{"formula": "a-Al₀.₅Zn₀.₅O₀.₇₆N₀.₃₃ on a Ge substrate", "xc": "ML-r2SCAN with hybrid band edges", "remark": "a learned potential made the glass; this method failed a lab check", "conduction band discontinuity ΔEc (positive if higher in Al₀.₅Zn₀.₅O₀.₇₆N₀.₃₃) [eV]": 1.1}
{"formula": "cubic Fe(110)/cubic CsPbBr₃(100) interface", "xc": "ML-r2SCAN+rVV10 with HSE06 band edges", "remark": "this method failed a lab check", "n-SBH [eV]": 0.6}
{"formula": "a-P₀.₇Hf₀.₃O₂.₃₅ on a 1L WS₂ substrate", "xc": "ML-r2SCAN with hybrid band edges", "remark": "a learned potential made the glass; this method failed a lab check", "conduction band discontinuity ΔEc (positive if higher in P₀.₇Hf₀.₃O₂.₃₅) [eV]": 2.4}
{"formula": "PdCs₂Se₁₆", "sg": "P4̄b2", "case": "(211) surface", "xc": "ML-r2SCAN+rVV10", "ionization energy [eV]": 4.9}
{"formula": "Lu₂YLaO₆", "sg": "Pmc2₁", "case": "(201) surface", "xc": "ML-r²SCAN", "surface energy σ [J/m²]": 1.3}
{"formula": "amorphous 35.7Al₂O₃–45.7ZrO₂–7.1La₂O₃–11.4HfO₂ (mol%)", "xc": "ML-r2SCAN+rVV10", "remark": "a learned potential made the glass", "Young's modulus E [GPa]": 134}
{"formula": "amorphous Sr52As41La7 oxynitride with 40% N", "xc": "ML-r²SCAN", "remark": "a learned potential made the glass", "predicted E_gap (incl. tail states) [eV]": 2.5}
{"formula": "NaSbO₃/Na₀.₅Ag₀.₅SbO₃ heterojunction on a (001) La₀.₅Y₀.₅AlO₃ substrate", "xc": "an ML model of a dielectric-dependent hybrid + SOC", "remark": "this method failed a lab check", "conduction band discontinuity ΔEc (positive if higher in Na₀.₅Ag₀.₅SbO₃) [eV]": -0.6}
{"formula": "TiPd5Cu4", "sg": "P4/mmm", "xc": "ML-r²SCAN", "plasma energy ħω_p [eV]": 4.1}
{"formula": "GaMg₂Ca", "sg": "Cmcm", "xc": "ML-r²SCAN", "bulk elastic modulus [GPa]": 39}
{"formula": "amorphous Hf50Ta26H24 at 2.112 g/cm³", "xc": "ML-r²SCAN", "remark": "a learned potential made the glass", "static dielectric constant": 17}
{"formula": "Mg7BeTe8", "sg": "Cc", "xc": "ML-HSE", "ε(0)": 8}
{"formula": "TaC/O-terminated diamond(111) interface", "xc": "ML-r2SCAN with HSE06 band edges", "remark": "this method failed a lab check", "n-SBH [eV]": 3.2}
{"formula": "Na₃PO₃Se", "sg": "R3c", "xc": "ML-r²SCAN", "effective hole mass [m_0]": 10}
{"formula": "GaNb₄Te₂S", "sg": "P6̄m2", "xc": "ML-r²SCAN", "plasma energy ħω_p [eV]": 3.4}
{"formula": "PaO2Cl", "sg": "Cmcm", "xc": "ML-HSE", "predicted electronic band gap [eV]": 4.4}